Values estimated by a neural network for materials that may not exist.

Q: What does ML-DFT-r2SCAN give for Sn4Ni4Nb2Ti3 in P6/mmm?
A: The compression modulus is 148 GPa.

Task: estimate the ML-DFT-r2SCAN result for Eu2SbI in R-3m.
Answer: formation energy from the elements -1.52 eV atom⁻¹